This document contains no calculations or measurements, only machine-learned estimates of what each named method would give. Some random noise has been added.

System: the 1NN complex of the Sb_La substitutional defect with H at a site normally held by O in hexagonal La2O3 (remark: all defects neutral); functional: ML-predicted HSE06; defect-pair binding energy: 3.3 eV.
For the pair binding energy (neutral charge states, negative if unbound) for a pair of adjacent defects in monolayer WS2 comprising Ba on the W sublattice and a single Au adatom, the ML-predicted HSE06 value is about 1.2 eV.
The ML-predicted HSE06 data give the pair binding energy for Sc substituting for Ga immediately neighbouring Cl at an interstitial site in zinc-blende GaP (remark: all defects neutral) as 1.5 eV.
Entry for an extra Ti atom between lattice sites as a nearest neighbour of Pt substituting for Ga in InGaAs2: ML-predicted HSE06 binding energy (separated minus paired, all defects neutral) = 1.84 eV.
ML-predicted HSE06 | an extra Mo atom between lattice sites immediately neighbouring the H_O substitutional defect in litharge-type SnO | neutral-pair binding energy | 1.19 eV
ML-predicted HSE06 | substitutional Si on the As site paired with an interstitial Nb atom at nearest-neighbour distance in AlAs (remark: all defects neutral) | binding energy | 2.6 eV
The neutral-pair binding energy for monolayer MoS2 containing a single H atom replacing S and an extra Hf atom on the monolayer as nearest neighbours, according to ML-predicted HSE06, is 2.34 eV.
For a single Si atom replacing Zr as a nearest neighbour of a single Cu atom replacing Hf in HfZrO4 (Pc), ML-predicted HSE06 gives the pairing energy (isolated neutral defects minus neutral pair, positive if bound) as about 0.46 eV.
Estimated pair binding energy (neutral charge states, negative if unbound) for a single Fe interstitial as a nearest neighbour of the C-on-As substitution in BAs (ML-predicted HSE06): 1.5 eV.
Evaluating the pair stabilization energy (energy saved by combining two neutral defects into a neutral complex) for C at a site normally held by Be in the first coordination shell of an interstitial Ru atom in BeO with ML-predicted HSE06 gives 2.6 eV.
Q: What is the ML-predicted HSE06 pair binding energy (neutral charge states, negative if unbound) for one Ag atom in place of a host Ga atom and a single N interstitial on neighbouring sites in β-Ga2O3? A: about 1.73 eV.
The ML-predicted HSE06 data give the pair stabilization energy (energy saved by combining two neutral defects into a neutral complex) for the V_As defect adjacent to Hf on the Ga sublattice in zinc-blende GaAs as about 1.8 eV.
